Output of a DFT surrogate for materials that may not exist

## In0.8125Ga0.1875As/In0.1875Al0.375Ga0.4375As on Cd0.625Mg0.375S(001)
ML-HSE06 + spin-orbit coupling results
remark: this method failed a lab check
conduction band offset of In0.1875Al0.375Ga0.4375As with respect to In0.8125Ga0.1875As: 0.70 eV

## In0.75Ga0.25As0.5625P0.4375/In0.5625Al0.4375As0.4375P0.5625 heterostructure grown on GaAs(001)
ML-HSE06 + spin-orbit coupling results
remark: this method failed a lab check
conduction band offset of In0.5625Al0.4375As0.4375P0.5625 with respect to In0.75Ga0.25As0.5625P0.4375: 0.59 eV

## MgS0.1875Te0.8125/CdSe0.375Te0.625 on CdTe(001)
ML-HSE06 + spin-orbit coupling results
remark: this method failed a lab check
conduction band offset of CdSe0.375Te0.625 with respect to MgS0.1875Te0.8125: -1.15 eV

## Ge0.09375Si0.90625/Ge0.375Si0.625 heterostructure grown on Ge(110)
ML-HSE06 + spin-orbit coupling results
remark: this method failed a lab check
conduction band offset of Si0.625Ge0.375 with respect to Si0.90625Ge0.09375: 0.18 eV

## indium phosphide/GaSb0.625As0.375 heterostructure grown on InP(110)
ML-HSE06 + spin-orbit coupling results
remark: this method failed a lab check
conduction band offset of GaAs0.375Sb0.625 with respect to InP: 0.25 eV

## AlSb0.3125As0.6875/Ga0.5In0.5As heterostructure grown on InP(110)
ML-HSE06 + spin-orbit coupling results
remark: this method failed a lab check
conduction band offset of In0.5Ga0.5As with respect to AlAs0.6875Sb0.3125: -0.83 eV

## Ga0.75In0.25As/In0.1875Al0.4375Ga0.375As0.8125P0.1875 heterostructure grown on In0.25Al0.75As(001)
ML-HSE06 + spin-orbit coupling results
remark: this method failed a lab check
conduction band offset of In0.1875Al0.4375Ga0.375As0.8125P0.1875 with respect to In0.25Ga0.75As: 0.58 eV

## Cd0.625Zn0.375Se/Ga0.5Al0.5As heterostructure grown on InP(110)
ML-HSE06 + spin-orbit coupling results
remark: this method failed a lab check
conduction band offset of Al0.5Ga0.5As with respect to Zn0.375Cd0.625Se: 0.48 eV

## In0.1875Ga0.8125As0.8125Sb0.1875/indium phosphide heterostructure grown on InAs(001)
ML-HSE06 + spin-orbit coupling results
remark: this method failed a lab check
conduction band offset of InP with respect to In0.1875Ga0.8125As0.8125Sb0.1875: 0.29 eV

## Ga0.6875In0.3125As/Mg0.0625Zn0.9375Se heterostructure grown on GaAs(001)
ML-HSE06 + spin-orbit coupling results
remark: this method failed a lab check
conduction band offset of Zn0.9375Mg0.0625Se with respect to In0.3125Ga0.6875As: 0.42 eV

## Al0.625Ga0.375As0.5Sb0.5/Zn0.5Mg0.5Se on Zn0.625Cd0.375Se(001)
ML-HSE06 + spin-orbit coupling results
remark: this method failed a lab check
conduction band offset of Zn0.5Mg0.5Se with respect to Al0.625Ga0.375As0.5Sb0.5: -0.35 eV

## In0.0625Ga0.9375As0.8125Sb0.1875/Ga0.5Al0.5As heterostructure grown on GaAs(001)
ML-HSE06 + spin-orbit coupling results
remark: this method failed a lab check
conduction band offset of Al0.5Ga0.5As with respect to In0.0625Ga0.9375As0.8125Sb0.1875: 0.42 eV

## Cd0.875Mg0.125S0.9375Te0.0625/Zn0.125Mg0.875S0.25Se0.75 heterostructure grown on Hg0.4375Cd0.5625S(001)
ML-HSE06 + spin-orbit coupling results
remark: this method failed a lab check
conduction band offset of Zn0.125Mg0.875S0.25Se0.75 with respect to Cd0.875Mg0.125S0.9375Te0.0625: 1.01 eV

## In0.0625Al0.75Ga0.1875N/In0.125Al0.375Ga0.5N heterostructure grown on AlN(10−10)
ML-HSE06 + spin-orbit coupling results
remark: this method failed a lab check
conduction band offset of In0.125Al0.375Ga0.5N with respect to In0.0625Al0.75Ga0.1875N: -0.61 eV

## AlSb/In0.375Al0.625As0.5Sb0.5 on GaSb(001)
ML-HSE06 + spin-orbit coupling results
remark: this method failed a lab check
conduction band offset of In0.375Al0.625As0.5Sb0.5 with respect to AlSb: -0.38 eV

## gallium antimonide/In0.0625Al0.8125Ga0.125Sb heterostructure grown on GaSb(001)
ML-HSE06 + spin-orbit coupling results
remark: this method failed a lab check
conduction band offset of In0.0625Al0.8125Ga0.125Sb with respect to GaSb: 0.43 eV

## Sn0.125Ge0.875/Ge0.65625Si0.34375 heterostructure grown on Si0.5Ge0.5(001)
ML-HSE06 + spin-orbit coupling results
remark: this method failed a lab check
conduction band offset of Si0.34375Ge0.65625 with respect to Ge0.875Sn0.125: 0.01 eV

## InP0.1875As0.8125/magnesium selenide heterostructure grown on InAs(001)
ML-HSE06 + spin-orbit coupling results
remark: this method failed a lab check
conduction band offset of MgSe with respect to InAs0.8125P0.1875: 1.26 eV

## Mg0.25Zn0.75Se/Ga0.125In0.875As heterostructure grown on In0.25Ga0.75As(001)
ML-HSE06 + spin-orbit coupling results
remark: this method failed a lab check
conduction band offset of In0.875Ga0.125As with respect to Zn0.75Mg0.25Se: -0.82 eV

## GaSb0.5As0.5/Al0.625Ga0.375As0.125Sb0.875 heterostructure grown on GaSb(110)
ML-HSE06 + spin-orbit coupling results
remark: this method failed a lab check
conduction band offset of Al0.625Ga0.375As0.125Sb0.875 with respect to GaAs0.5Sb0.5: 1.04 eV

## Zn0.875Cd0.0625Mg0.0625S/Al0.75In0.25P on GaAs(110)
ML-HSE06 + spin-orbit coupling results
remark: this method failed a lab check
conduction band offset of Al0.75In0.25P with respect to Zn0.875Cd0.0625Mg0.0625S: 0.12 eV

## Ge0.875Sn0.125/Si0.96875Ge0.03125 on InP(001)
ML-HSE06 + spin-orbit coupling results
remark: this method failed a lab check
conduction band offset of Si0.96875Ge0.03125 with respect to Ge0.875Sn0.125: -0.34 eV

## aluminum arsenide/In0.1875Al0.25Ga0.5625As heterostructure grown on GaAs(001)
ML-HSE06 + spin-orbit coupling results
remark: this method failed a lab check
conduction band offset of In0.1875Al0.25Ga0.5625As with respect to AlAs: -0.03 eV

## Ga0.875In0.125N/Ga0.0625Al0.9375N heterostructure grown on GaN(10−10)
ML-HSE06 + spin-orbit coupling results
remark: this method failed a lab check
conduction band offset of Al0.9375Ga0.0625N with respect to In0.125Ga0.875N: 1.37 eV